These calculated values have been blurred a little, so none is exact

[approximate HSE] β-Si3N4 (P63/m), Al on Si's site next to Al on Si's site: binding energy (positive if they attract) (Al_Si(-1) + Al_Si(0) → Al_Si–Al_Si(-1)) = 0.28 eV
[approximate HSE] β-gallia (C2/m), Oᵢ-Sn_Ga (remark: Sn_Ga–O_i(+1) is lower with its parts further apart): binding energy (positive if they attract) (Sn_Ga(+1) + O_i(0) → Sn_Ga–O_i(+1)) = -0.35 eV
[approximate HSE] hexagonal lanthanum(III) oxide (P-3m1), N_O-Ge_La: binding energy (positive if they attract) (Fermi level at mid-gap) = 1.36 eV
[approximate HSE] zinc-blende SiGe (F-43m), P_Si-B_Si, an ordered alloy (remark: B_Si–P_Si(0) can rearrange into a lower defect; B_Si(-1) can rearrange into a lower defect; P_Si(+1) can rearrange into a lower defect): binding energy (positive if they attract) (between neutral defects) = 1.32 eV